Output of a DFT surrogate (not first-principles results).

Within ML-r2SCAN, Cs3Be2Tl3CoCl18 (P-6c2) is found to have a cohesive energy with SOC of 2.93 eV atom⁻¹.

Within ML-r2SCAN, Y2Zn19Cu2Si (I4/mmm) is found to have a cohesive energy with SOC of 2.28 eV atom⁻¹.

Within ML-r2SCAN+rVV10, Au10Se6S4O5 (P-1) is found to have a cohesive energy with SOC of 3.46 eV atom⁻¹.

Within ML-r2SCAN, AlV7CoS12 (Pmmm) is found to have a cohesive energy with SOC of 4.79 eV atom⁻¹.

Within ML-r2SCAN, LiNiSn (P-43m) is found to have a cohesive energy with SOC of 3.29 eV atom⁻¹.

MnAu5Hf (P4/mmm) was studied in ML-r2SCAN, where its cohesive energy with SOC equals 4.22 eV atom⁻¹.

Within ML-r2SCAN, Sc2AlBiC (P4/mmm) is found to have a cohesive energy with SOC of 4.77 eV atom⁻¹.

NbZn6Ge2Pt27 (P4/mmm) was studied in ML-r2SCAN, where its cohesive energy with SOC equals 4.89 eV atom⁻¹.